Surrogate-model predictions

When the C_Ga-Lu_Ga complex in wurtzite GaN is calculated with surrogate HSE06 (remark: shallow levels aren't counted), the position of the +2/+1 level above the VBM is 0.35 eV.
When a S_N substitution beside carbon in place of one aluminum atom in wurtzite AlN is calculated with estimated HSE06 (remark: shallow levels aren't counted), the transition level above valence band (0/-1) is 4.33 eV.
We ran estimated HSE06 on one Sc atom in place of a host Hf atom paired with the Ni interstitial at nearest-neighbour distance in monoclinic HfO2 (remark: shallow levels aren't counted) and found that its +1/0 level relative to the VBM is 2.53 eV.
We ran ML-estimated HSE06 on the Ge_Al-Al_i complex in θ-Al2O3 (C2/m) (remark: shallow levels aren't counted) and found that its +4/+2 thermodynamic level (from VBM) is 2.9 eV.
When the F interstitial and interstitial Cr side by side in HfZrO4 (Pc) (an ordered alloy) is calculated with ML-predicted HSE06 (remark: shallow levels aren't counted), the -2/-3 ionization level above the VBM is 5.26 eV.
We ran surrogate HSE06 on a single Be interstitial immediately neighbouring the Ti-on-Zr substitution in monoclinic ZrO2 (remark: shallow levels aren't counted) and found that its E(-1/-2) − E_VBM is 5.16 eV.
When a nearest-neighbor pair of lithium replacing a zinc atom and a potassium atom occupying a gallium site in crystalline InGaZnO4, with Ga and Zn ordered in rows is calculated with ML-estimated HSE06 (remark: shallow levels aren't counted), the -1/-2 level, VBM-referenced is 1.56 eV.
We ran ML-HSE06 on the Mn-on-Ga substitution adjacent to a vacancy on the Sb sublattice in zinc-blende GaSb (F-43m) (remark: shallow levels aren't counted) and found that its transition level above valence band (-1/-2) is 0.59 eV.
When the F_C-Li_i complex in 4H-SiC (P63mc) is calculated with ML-estimated HSE06 (remark: shallow levels aren't counted), the +4/+2 charge-state transition energy above the VBM is 0.31 eV.
We ran surrogate HSE06 on a single H interstitial and N at an interstitial site side by side in MgO (Fm-3m) (remark: shallow levels aren't counted) and found that its position of the 0/-2 level above the VBM is 5.91 eV.
When the F_i-O_i pair in α-quartz SiO2 is calculated with ML-estimated HSE06 (remark: shallow levels aren't counted), the transition level above valence band (+1/0) is 0.61 eV.
We ran estimated HSE06 on a single Mg atom replacing Si as a nearest neighbour of a single Cd atom replacing Si in hafnon, HfSiO4 (remark: shallow levels aren't counted) and found that its thermodynamic charge transition level (+1/0) from the valence band is 0.52 eV.
We ran estimated HSE06 on C on O's site next to C on O's site in hexagonal La2O3 (P-3m1) (remark: shallow levels aren't counted) and found that its +2/0 level, VBM-referenced is 3.38 eV.
When a complex of beryllium on the tungsten site and phosphorus on the selenium site in 2H-WSe2 is calculated with estimated HSE06 (remark: shallow levels aren't counted), the location of ε(0/-1) above the valence band edge is 0.32 eV.
We ran ML-estimated HSE06 on the K_Sn-Cr_i complex in litharge-type SnO (remark: shallow levels aren't counted) and found that its +2/+1 ionization level above the VBM is 0.38 eV.
When the Re_Si-C_i pair in β-Si3N4 is calculated with ML-predicted HSE06 (remark: shallow levels aren't counted), the ε(+1/0) − E_V is 2.27 eV.